Machine-learning estimates, not calculations

With ML-predicted HSE06 hybrid DFT, we obtain for a complex of Mo-site Nb and interstitial Cu in 2H-MoS2 (P63/mmc) an Eb (Fermi level at the valence band maximum, energy released on pairing) of 0.51 eV.
Calculations on a complex of N-site P and the Al vacancy in wurtzite AlN with estimated HSE06 hybrid DFT (remark: shallow levels aren't counted) yield an ε(4+/3+) − Ev of 0.53 eV.